Approximate values: calculated results with some random noise added.

Going by approximate r²SCAN, the Eb (solute–vacancy, positive = attractive) for diffusion of the Co_W-V_W complex in W should be about 0.2 eV.
Here the VBO (MoSe2 − HfSSe) for HfSSe on MoSe2 (remark: this method failed a lab check: barrier for holes) is given by approximate r2SCAN+rVV10 with HSE06 band edges as about 0.71 eV.
For a system consisting of N on O's site next to Si on La's site in hexagonal La2O3 (P-3m1) (remark: N_O–Si_La(+5) may not be converged), the approximate PBE0 transition level ε(5+/3+) measured from the VBM is 1.8 eV.
Entry for a Cr3Si contact on AlGaAs2 (001) (remark: this method failed a lab check: a barrier's change between two contacts on one III–V crystal; this method failed a lab check: a barrier's change between two nitrides or other such compounds on Si or Ge): approximate r2SCAN with HSE06 band edges Ec − EF at the interface = 0.7 eV.
Modelling Ti in Au at 750 K with approximate r²SCAN, one finds that the Gibbs energy of GB segregation is about -0.3 eV.
The short answer is that the approximate HSE06 complex binding energy (isolated defects minus complex) for neutral pair from neutral constituents for a substitutional aluminum dopant complexed with the fluorine interstitial in Si is about 2.29 eV.
In the case of β-AlGaO3/β-Al1.5In0.25Ga0.25O3 on β-Ga2O3(010), the CBO (β-Al1.5In0.25Ga0.25O3 − β-AlGaO3) from approximate dielectric-dependent hybrid+SOC is -0.02 eV.
Turning to the In0.125Ga0.875As0.1875P0.8125–InAlP (18.75% In) heterointerface on a (001) GaP substrate, the approximate HSE06+SOC CBO (In0.1875Al0.8125P − In0.125Ga0.875As0.1875P0.8125) amounts to -0.53 eV.
Q: What is the approximate r2SCAN (VASP, on a learned potential's structure, cutoff ev: 450, mesh ang: 32) ΔE_seg per defect for a Σ = 9 (221) CSL boundary in copper containing an interstitial C atom at site 1 and O in place of the loosely packed host atom? A: about -1.07 eV.
Approximate HSE06 | gallium substituting for zirconium complexed with strontium substituting for zirconium in monoclinic ZrO2 (P21/c) | metastable transition level ε(2-/3-) measured from the VBM | about 2.1 eV
The interfacial segregation energy relative to bulk Si0.75Ge0.25 that approximate HSE06 assigns to Se in place of Ge or Si at the interface of Si0.75Ge0.25 on Si(110) (1.19×10¹⁴ per cm²) (remark: the alloy is an ordered stand-in) is about 0.03 eV.
The table lists the approximate r2SCAN+rVV10 with HSE06 band edges CBO (PtSe2 − WTeS) for a vertical PtSe2/WTeS heterostructure of monolayers as about 0.71 eV.
Next is Nb on Hf's site next to Sc on Hf's site in monoclinic HfO2 (P21/c), where approximate HSE06 puts the complex binding energy (isolated defects minus complex) for neutral pair from neutral constituents at about 3.3 eV.
The short answer is that the approximate r2SCAN (Ansatz, on a learned potential's structure, grain ang: 15, mesh ang: 32, relaxed ang: 11) ΔE_seg per defect for Ru (21-30) GB structure 2 with C_i at site 1 is about -1.57 eV.
Question: For the GaAsSb (12.5% Sb)–GaAsSb (25% Sb) heterointerface on a (001) GaAs substrate, what is the VBO (GaAs0.875Sb0.125 − GaAs0.75Sb0.25) in approximate HSE06+SOC? Answer: about -0.27 eV.
Approximate HSE06 puts the transition level ε(0/-) measured down from the CBM for scandium substituting for silicon complexed with a vacancy on the silicon sublattice in 4H-SiC (remark: Sc_Si–v_Si(0) can rearrange into a lower defect; the host may rearrange around Sc_Si–v_Si(0); Sc_Si–v_Si(-1) can rearrange into a lower defect; Sc_Si–v_Si can rearrange into a lower defect) at 1.91 eV.
